Estimated by a model fitted to DFT

* 4H-SiC, Bi on Si's site next to Mo on Si's site: ML-estimated HSE06 binding energy (positive if they attract) (Bi_Si(-1) + Mo_Si(0) → Bi_Si–Mo_Si(-1)) 0.39 eV
* alpha-Al2O3, first-neighbour pair formed by Sc occupying one Al site and a single Fe atom replacing Al: ML-predicted HSE06 (remark: shallow levels aren't counted) E(0/-1) − E_VBM 4.15 eV
* HfO2 in Pca21, Ru interstitial carrying total charge +1, polar orthorhombic: surrogate HSE06 migration barrier 2.61 eV
* alpha-quartz SiO₂, pair made of substitutional B on the Si site and a vanadium interstitial defect: estimated DFT-HSE06 binding energy Eb (neutral pair from neutral constituents, positive means attraction) 5.52 eV
* β-Ga2O3 in C2/m, N atom occupying an O site next to a Ni interstitial: surrogate HSE06 (remark: shallow levels aren't counted) transition level above valence band (0/-1) 3.8 eV
* monoclinic ZrO2, interstitial Be atom adjacent to the Y-on-Zr substitution: ML-HSE06 (remark: shallow levels aren't counted) +1/-1 level relative to the VBM 4.48 eV
* wurtzite GaN, C substituting for Ga next to a Ga interstitial: surrogate HSE06 fixed-charge binding energy for C_Ga(+1) + Ga_i(+3) → C_Ga–Ga_i(+4) 1.16 eV
* Si-I, interstitial Cu next to interstitial Na: ML-HSE06 (remark: shallow levels aren't counted) CBM-referenced depth of ε(+2/+1) 0.51 eV
* alpha-SnO, Mo in place of one Sn atom next to Si in place of one Sn atom: ML-estimated HSE06 binding energy of the pair in charge state +1 0.03 eV
* zinc-blende GaAs, +4 state of interstitial W atoms: ML-estimated r2SCAN rate-limiting migration barrier 1.93 eV
* β-Si3N4, one Mn atom in an interstitial position and the Si interstitial side by side: surrogate HSE06 (remark: shallow levels aren't counted) +1/0 level relative to the VBM 3.43 eV
* InGaZnO4 in P2/m, V_In vacancy beside Sc at a Zn site, an ordered alloy: surrogate HSE06 binding energy (positive if they attract) (Sc_Zn(+1) + v_In(-2) → Sc_Zn–v_In(-1)) 0.79 eV
* zinc-blende ZnTe, mobile interstitial As in charge state +1: ML-predicted r2SCAN migration barrier 0.47 eV
* rhombohedral LaAlO3 in R-3c, N occupying one O site and the Ge-on-Al substitution side by side: ML-predicted HSE06 (remark: shallow levels aren't counted) (+2/+1) level measured from the valence band maximum 1.09 eV
* Cu2O in Pn-3m, substitutional phosphorus on the copper sublattice next to strontium replacing a copper atom: estimated HSE06 binding energy (attraction positive) for P_Cu(0) + Sr_Cu(+1) → P_Cu–Sr_Cu(+1) 0.63 eV
* germanium, S_Ge-N_i complex: surrogate HSE06 (remark: shallow levels aren't counted) depth of the +1/0 level below the CBM 0.21 eV
* wurtzite AlN in P63mc, substitutional As on the N site and the Mg-on-Al substitution on neighbouring sites: surrogate HSE06 pair binding energy for a Fermi level at mid-gap -0.12 eV
* SiGe, ordered as zinc blende (the real alloy is random), C_Si-Cr_i complex: surrogate HSE06 binding energy (positive if they attract) (between neutral defects) 0.4 eV
* bulk hexagonal BN, Mo substituting for B beside Ge replacing a B atom: ML-predicted HSE06 (remark: shallow levels aren't counted) 0/-1 level, VBM-referenced 4.12 eV
* α-quartz GeO2 in P3121, first-neighbour pair formed by a vacancy on the Ge sublattice and the Ti_Ge substitutional defect: estimated HSE06 binding energy of the 0 complex 1.07 eV
* 2H-MoS2, nearest-neighbor pair of an O interstitial and a H_i interstitial: ML-estimated HSE06 (remark: shallow levels aren't counted) transition level above valence band (0/-1) 1.22 eV